Estimated by a model fitted to DFT

- MgO in Fm-3m, B substituting for Mg in the first coordination shell of the Cu-on-Mg substitution: ML-predicted HSE06 energy lowering upon pairing, B_Mg(-1) + Cu_Mg(-1) → B_Mg–Cu_Mg(-2) 0.74 eV
- diamond-cubic Ge in Fd-3m, C at a site normally held by Ge next to a single Te atom replacing Ge: estimated HSE06 binding energy of the 0 complex 0.42 eV
- fluorite CaF2, complex of a Ge atom occupying a Ca site and a Na_i interstitial: ML-predicted HSE06 binding energy (positive if they attract) (Ge_Ca(+2) + Na_i(+1) → Ge_Ca–Na_i(+3)) -0.36 eV
- HfO2 in Pca21, substitutional Sr on the Hf site and a single Fe atom replacing Hf on neighbouring sites: ML-estimated HSE06 binding energy at E_F = mid-gap -0.08 eV
- α-Al2O3, 1NN complex of B on the Al sublattice with one La atom in place of a host Al atom: ML-predicted HSE06 (remark: shallow levels aren't counted) E(+3/+2) − E_VBM 0.04 eV
- 4H-SiC, Zn_C-N_i complex: estimated HSE06 (remark: shallow levels aren't counted) -2/-3 thermodynamic level (from VBM) 3.14 eV
- m-ZrO2, K on the Zr site next to Y on the Zr site: surrogate HSE06 binding energy (attraction positive) for K_Zr(+1) + Y_Zr(-1) → K_Zr–Y_Zr(0) 0.47 eV
- wurtzite AlN in P63mc, Sn_Al substitution beside Fe at an Al site: ML-HSE06 (remark: shallow levels aren't counted) transition level for 0/-2 relative to the VBM 4.9 eV
- zinc-blende GaAs, Ni atom at an interstitial site beside an As vacancy: surrogate HSE06 (remark: shallow levels aren't counted) thermodynamic 0/-1 level above the valence band 0.77 eV
- rutile GeO2 in P42/mnm, nearest-neighbor pair of a Be_i interstitial and a V_Ge vacancy: ML-HSE06 pair binding energy (v_Ge(-4) + Be_i(+2) → v_Ge–Be_i(-2)) 5.26 eV
- wurtzite GaN, F on N's site next to interstitial O: ML-predicted HSE06 (remark: shallow levels aren't counted) (+2/0) level measured from the valence band maximum 0.79 eV
- orthorhombic Si2N2O, Zn on the Si sublattice directly beside Fe substituting for Si: estimated HSE06 binding energy (positive if they attract) (Fe_Si(-1) + Zn_Si(-2) → Fe_Si–Zn_Si(-3)) -1.23 eV
- zinc-blende ZnTe, complex of a Cd_Zn substitution and a Zn vacancy: ML-HSE06 (remark: shallow levels aren't counted) 0/-1 ionization level above the VBM 0.36 eV
- silicon, nearest-neighbor pair of a N_i interstitial and an extra, interstitial Cu atom: ML-HSE06 binding energy (positive if they attract) (Cu_i(+1) + N_i(+1) → Cu_i–N_i(+2)) 0.27 eV
- β-Ga2O3 in C2/m, In on Ga's site next to Re on Ga's site: estimated HSE06 (remark: shallow levels aren't counted) E(+1/0) − E_VBM 3.59 eV
- h-BN in P63/mmc, complex of a B_N substitution and a Mn_B substitution: ML-HSE06 (remark: shallow levels aren't counted) thermodynamic charge transition level (0/-1) from the valence band 3.7 eV
- rutile TiO2, Be-on-Ti substitution in the first coordination shell of the Se_O substitutional defect: surrogate HSE06 charge-conserving binding energy for Be_Ti(0) + Se_O(+4) → Be_Ti–Se_O(+4) 2.37 eV
- wurtzite ZnO, substitutional C on the O sublattice paired with an Y_Zn substitution: ML-HSE06 binding energy associated with C_O(+3) + Y_Zn(+1) → C_O–Y_Zn(+4) -0.82 eV
- Ag, He in interstitial configuration, fcc: ML-predicted r2SCAN kinetic barrier to long-range diffusion 0.12 eV
- diamond (C), single Co interstitial with As on the C sublattice as its nearest neighbour: ML-predicted HSE06 binding energy (attraction positive) for As_C(0) + Co_i(-1) → As_C–Co_i(-1) 2.17 eV
- BeO in P63mc, Pt_int in charge state +1, wurtzite: ML-r2SCAN hopping barrier for long-range diffusion 1.21 eV
- zinc-blende GaP, In_Ga-Si_Ga complex: surrogate HSE06 association energy for In_Ga(0) + Si_Ga(+1) → In_Ga–Si_Ga(+1) 0.05 eV
- rutile SnO2 in P42/mnm, S at a site normally held by O and F substituting for O side by side: ML-HSE06 binding energy of the +3 complex -0.4 eV
- BAs, Li(B) diffusing via V(B) with charge -1, zinc-blende: estimated r2SCAN activation energy for migration 3.32 eV